# Machine-learning estimates (not first-principles results)

Task: estimate the ML-r2SCAN+rVV10 result for amorphous Ta50Hf29La21 oxide (remark: a learned potential made the glass).
Answer: formation energy -3.41 eV/atom